Machine-learning estimates, not calculations

P63/mmc Dy(0001) on Fd-3m LaMg2(110) / surrogate r2SCAN+rVV10 / ideal work of separation: 1.99 J m-2
I4/m Zr5Te4(110) on Pm-3m PbTiO3(110) / surrogate r2SCAN+rVV10 (remark: this method failed a lab check: work of separation) / ideal work of separation: 1.07 J m-2
Ag2BaSnS4(001) covered by OsSi(110) / surrogate r2SCAN+rVV10 / ideal work of separation: 1.72 J m-2
BaNbO3(100) covered by FeRh(110) / surrogate r2SCAN+rVV10 / ideal work of separation: 2.59 J m-2
Nb3B4(001) covered by ZrS(001) / surrogate r2SCAN+rVV10 / ideal work of separation: 2.41 J m-2
RbGeI3(100) covered by V(100) / surrogate r2SCAN+rVV10 (remark: this method failed a lab check: work of separation) / ideal work of separation: 1.58 J m-2
Zr(0001) on BN(110) (zinc blende structure) / surrogate r2SCAN+rVV10 (remark: this method failed its lab check) / ideal work of separation: 2.7 J m-2
P63/mcm Ta5N6(0001) on Fm-3m PaN(111) / surrogate r2SCAN+rVV10 / ideal work of separation: 2.44 J m-2